Machine-learning estimates, not calculations

Task: estimate the estimated HSE06 hybrid DFT result for the complex formed by an Al-for-Ga substitution and a Ta-for-Ga substitution (Al_Ga–Ta_Ga) in β-Ga₂O₃ in C2/m.
Answer: binding energy (positive if they attract) (Al_Ga(0) + Ta_Ga(+1) → Al_Ga–Ta_Ga(+1)) 0.02 eV

Q: What does ML-estimated HSE06 hybrid DFT give for the complex formed by a lattice vacancy and Na at an interstitial site (V_Ge–Naᵢ) in Ge?
A: The binding energy (positive if they attract) (v_Ge(-3) + Na_i(+1) → v_Ge–Na_i(-2)) is 1.25 eV.

Q: What does ML-predicted HSE06 hybrid DFT give for the complex formed by a Cd-for-Al substitution and a F-for-O substitution (Cd_Al–F_O) in α-Al₂O₃ in R3̄c?
A: The binding energy (positive if they attract) (Cd_Al(-1) + F_O(+1) → Cd_Al–F_O(0)) is 0.85 eV.

Task: estimate the ML-estimated HSE06 hybrid DFT result for the complex formed by a Ti-for-Si substitution and Li at an interstitial site (Ti_Si–Liᵢ) in 4H-SiC.
Answer: binding energy (positive if they attract) (Ti_Si(0) + Li_i(+1) → Ti_Si–Li_i(+1)) 0.48 eV

Task: estimate the estimated HSE06 hybrid DFT result for Sn on Al's site next to interstitial Fe in wurtzite AlN in P63mc.
Answer: binding energy (positive if they attract) (Fermi level at mid-gap) -0.39 eV

Q: What does ML-HSE06 hybrid DFT give for the complex formed by an Ag-for-Ti substitution and a Li-for-Ti substitution (Ag_Ti–Li_Ti) in anatase (TiO₂)?
A: The binding energy (positive if they attract) (Ag_Ti(-1) + Li_Ti(0) → Ag_Ti–Li_Ti(-1)) is 0.96 eV.

Q: What does ML-HSE06 hybrid DFT give for the complex formed by a Ge-for-Ga substitution and a Zn-for-Ga substitution (Ge_Ga–Zn_Ga) in GaN?
A: The binding energy (positive if they attract) (Ge_Ga(+1) + Zn_Ga(-1) → Ge_Ga–Zn_Ga(0)) is 0.52 eV.

Task: estimate the estimated HSE06 hybrid DFT result for the complex formed by a Ga-for-S substitution and a P-for-Mo substitution (Ga_S–P_Mo) in 2H-MoS₂ in P6₃/mmc.
Answer: binding energy (positive if they attract) (between neutral defects) 1.37 eV